Formula, Symmetry, Case, Functional, Remark, Result
Hf6N, P-31m, (2-1-11) surface plane, ML-r2SCAN meta-GGA, -, r²SCAN adsorption energy of Cl -3.16 eV
CaBGe, P63mc, -, ML-r2SCAN meta-GGA, -, intrinsic resistivity at 300 K 38.7 μΩ cm
Ni(111) on a KBr(110) substrate, -, -, ML-r2SCAN+rVV10 with HSE06 band edges, -, Ec − EF at the interface 2.10 eV
RbGaP2, P21, "(100) surface plane, from the bulk band edges", ML-r2SCAN+rVV10, -, IP 2.48 eV
Zr2Cr21B6, Fm-3m, "chromium–zirconium anti-site defect pair, charge: 0", ML-r2SCAN meta-GGA, -, close anti-site pair energy 0.44 eV
InTaF3, P1, -, ML-r2SCAN meta-GGA, -, E_f -2.46 eV per atom
LaPt3Be2, Imm2, -, ML-r2SCAN meta-GGA, -, shear modulus μ 58 GPa
P-4m2 InGaSb2(100) [zincblende (110)] on Fm-3m MgO(100), -, -, ML-r2SCAN+rVV10, this method failed a lab check, separation work 0.30 J m⁻²
Sb(0001)/single-layer MoSSe (S side down), -, -, ML-r2SCAN+rVV10 with HSE06 band edges, this method failed a lab check, Ec − EF at the interface 0.13 eV
LaScGe, I4/mmm, -, ML-r2SCAN meta-GGA, without LO-TO splitting, maximum zone-center phonon frequency (no LO-TO splitting) 224 cm⁻¹
NiAu3Sn2, Cmc21, -, ML-r2SCAN meta-GGA, -, plasma energy ħω_p 4.12 eV
melt-quenched amorphous In0.9Sn0.1O1.55, -, -, ML-r2SCAN+rVV10, a learned potential made the glass, density 6.88 g cm⁻³
Sn2Ga2Te, R-3m, (0001) surface plane, ML-r2SCAN+rVV10, -, E_vac − EF 4.72 eV
ScNiSi in contact with GaN(0001), -, -, ML-r2SCAN with HSE06 band edges, this method failed a lab check, Ec − EF at the interface 0.96 eV
In(101) on YPO4(100) (zircon structure), -, -, ML-r2SCAN+rVV10, this method failed a lab check, ideal work of separation (W_sep) 0.49 J m⁻²
CsPO3, Pmmn, -, ML-r2SCAN+rVV10, -, shear modulus μ 13.1 GPa